According to ML-r2SCAN+rVV10, VIr3 (110) (Pm-3m) on Cu2ZnSnS4 (001) (I-4) (remark: this method failed a lab check) has an ideal work of separation of 3.2 J m⁻².
According to ML-r2SCAN+rVV10, La4Ti3O12 (0001) (R-3) on Bi2O2Te (103) (I4/mmm) (remark: this method failed a lab check) has an ideal work of separation of 0.9 J m⁻².
According to ML-r2SCAN+rVV10, ZnSe (110) (F-43m) on Ba3P2O8 (0001) (R-3m) (remark: this method failed a lab check) has an ideal work of separation of 0.2 J m⁻².
At the ML-r2SCAN+rVV10 level, Sr3BiN (110) (Pm-3m) on Mg2PN3 (100) (Cmc21) (remark: this method failed a lab check) shows an ideal work of separation of 0.9 J m⁻².
According to ML-r2SCAN+rVV10, R-3m PdCoO2(0001) on F-43m TiPtGe(110) (remark: this method failed a lab check) has an ideal work of separation of 4.7 J m⁻².
According to ML-r2SCAN+rVV10, PrOCl (001) (P4/nmm) on Ba3P4 (110) (Fdd2) (remark: this method failed a lab check) has an ideal work of separation of 0.4 J m⁻².
At the ML-r2SCAN+rVV10 level, ZnAl2Te4 (100) (I-4) on RbDyO2 (10-14) (R-3m) (remark: this method failed a lab check) shows an ideal work of separation of 0.2 J m⁻².
According to ML-r2SCAN+rVV10, TaB (001) (Cmcm) on SnF3 (100) (Fm-3m) (remark: this method failed a lab check) has an ideal work of separation of 1.8 J m⁻².
At the ML-r2SCAN+rVV10 level, Ba4Sb2O (101) (I4/mmm) on CaSO4 (010) (Cmcm) (remark: this method failed a lab check) shows an ideal work of separation of 0.5 J m⁻².
According to ML-r2SCAN+rVV10, RbHgF3 (110) (Pm-3m) on PbTiO3 (100) (Pm-3m) (remark: this method failed a lab check) has an ideal work of separation of 1.2 J m⁻².
According to ML-r2SCAN+rVV10, P63/mmc Ho(0001) on P42/nmc ZrO2(001), fit 3 (remark: this method failed a lab check) has an ideal work of separation of 2.7 J m⁻².
According to ML-r2SCAN+rVV10, Fd-3m Gd2Ti2O7(100) on Pna21 ZnSiN2(100), fit 2 (remark: this method failed a lab check) has an ideal work of separation of 2.0 J m⁻².